ML-r2SCAN meta-GGA predicts that Ac3 P2 Se12 Ta1 in I4_1/acd (remark: without LO-TO splitting) has a top zone-centre optical mode of 421 cm^-1.

ML-r2SCAN meta-GGA gives Cd12 Hg3 S16 Zn1 in Pmn2_1 (remark: without LO-TO splitting) a top zone-centre optical mode of 312 cm^-1.

ML-PBE0 predicts that LiTlSeO4 in P63 (remark: without LO-TO splitting) has a top zone-centre optical mode of 920 cm^-1.

ML-r2SCAN meta-GGA gives Ac2 Li2 O5 in Cc (remark: without LO-TO splitting) a top zone-centre optical mode of 758 cm^-1.

ML-HSEsol gives Ca2HfTe4 in Pbam (remark: without LO-TO splitting) a top zone-centre optical mode of 212 cm^-1.

ML-HSE06 hybrid DFT gives Cs1 Ge5 In1 O20 Rh4 Tl4 in P-4 (remark: without LO-TO splitting) a top zone-centre optical mode of 849 cm^-1.

ML-r2SCAN meta-GGA predicts that HgCrIrO6 in C2 (remark: without LO-TO splitting) has a top zone-centre optical mode of 711 cm^-1.

ML-r2SCAN meta-GGA gives In3 Mg3 Rh2 Ru1 in P-62m (remark: without LO-TO splitting) a top zone-centre optical mode of 266 cm^-1.

ML-r2SCAN meta-GGA predicts that Al6 Ba4 O16 W1 in I-4m2 (remark: without LO-TO splitting) has a top zone-centre optical mode of 975 cm^-1.

ML-r2SCAN meta-GGA gives F1 H2 O6 P2 Rb2 Sc1 in P-3m1 (remark: without LO-TO splitting) a top zone-centre optical mode of 2413 cm^-1.

ML-r2SCANh predicts that caesium magnesium phosphate (CsMgPO4) in Pnma (remark: without LO-TO splitting) has a top zone-centre optical mode of 1165 cm^-1.

ML-r2SCANh predicts that As1 Ge1 N1 Zn1 in I2_12_12_1 (remark: without LO-TO splitting) has a top zone-centre optical mode of 608 cm^-1.

ML-r2SCAN meta-GGA gives O11 Sn4 Sr4 in P1 (remark: without LO-TO splitting) a top zone-centre optical mode of 709 cm^-1.

ML-PBE0 predicts that O8 Pb3 Pd1 in Cmmm (remark: without LO-TO splitting) has a top zone-centre optical mode of 677 cm^-1.

ML-r2SCAN meta-GGA predicts that Na2 Np1 O5 Rb1 in Immm (remark: without LO-TO splitting) has a top zone-centre optical mode of 760 cm^-1.

ML-r2SCAN+rVV10 gives RbGdSe2 in R-3m (remark: without LO-TO splitting) a top zone-centre optical mode of 177 cm^-1.